These notes report only estimates from a machine-learned model of what the named methods would give, not calculations or measurements. Some random noise has been added.

In estimated r2SCAN+rVV10, the relaxed work of separation associated with TiAl(101) deposited over Mg at an areal density of 7.8 nm^-2 on polar orthorhombic hafnia-type ZrO2(210) (remark: this method failed a lab check: a work of adhesion's change between two substrates) is 1.67 J/m2.
In this work, the interface segregation energy for one Cu atom in an interstitial position where Ti meets SiGe(110) (remark: an idealized interface) at the estimated r2SCAN level is -1.6 eV.
Question: For Ti at an interstitial site at the interface of Si(001) with an overlayer of ScNiSi (remark: an idealized interface), what is the segregation energy in estimated r2SCAN? Answer: -1.6 eV.
With estimated HSE06, the pair binding energy (neutral pair from neutral constituents, positive means attraction) for a pair made of an O vacancy and Si-site vanadium in alpha-quartz SiO2 is 1.12 eV.
According to estimated r2SCAN, the dopant segregation energy (best interface site relative to the semiconductor interior, negative if the interface is preferred) for substitutional Ga at the buried interface of ScZn-covered Si(001) (remark: an idealized interface) equals -1.1 eV.
The estimated r2SCAN data give the minimum segregation energy (interface minus semiconductor interior, at the most favourable site) for one Mo atom in an interstitial position located at the Si(001)/Ti3Sb boundary (remark: an idealized interface) as about -2.41 eV.
Note that the estimated HSE06 binding energy (positive if they attract) (between neutral defects) for Cu on Si's site next to vanadium on Si's site in zinc-blende SiGe (F-43m, an ordered alloy) is 1.4 eV.
If you need the total neutral-cluster binding energy for a vacant site bordered by one N and three Si in substitutional positions in diamond-cubic Ge (Fd-3m), estimated HSE06 gives about 1.74 eV.
Going by estimated HSE06, the full dissociation energy (cost of separating the cluster into a vacancy and individual dopants, all neutral) for the dopant-decorated vacancy CBeV in germanium should be about 0.70 eV.
The estimated HSE06 number for the binding energy (neutral defects, positive = bound) of Mg on In's site next to Mo on In's site in CuAu-I ordered InGaAs2 (P-4m2, an ordered alloy) is 0.1 eV.
The estimated HSE06 E_bind (neutral pair from neutral constituents, energy cost of separating the pair) for a defect pair of a Bi substitutional on O and an interstitial Zr atom in tetragonal strontium titanate is 2.5 eV.
The value we adopt for the estimated HSE06 pairing energy (neutral defects, positive means attraction) of a complex of a substitutional Sn atom and a substitutional H atom in diamond-cubic germanium (Fd-3m, No. 227) is about 0.9 eV.
For the Cl interstitial trapped by the Ga3V cluster in silicon-I, we find the estimated HSE06 interstitial detachment energy (cost of moving the added interstitial far from the cluster, all species neutral) to be 5.1 eV.
The estimated HSE06 number for the binding energy (positive if they attract) (between neutral defects) of zinc on the hafnium site neighboring hydrogen on the oxygen site in hafnon (hafnium(IV) silicate) is about 2.6 eV.
Based on estimated r2SCAN, the minimum segregation energy (interface minus semiconductor interior, at the most favourable site) for one N atom in place of a host Si atom at an interface site in the Sc5Sn3/Si(001) stack (remark: an idealized interface) is estimated at -2.6 eV.
For Bi on Ge's site next to interstitial C in diamond-cubic Ge (Fd-3m), the estimated HSE06 binding energy of the complex (positive = bound) for neutral defects is 0.6 eV.
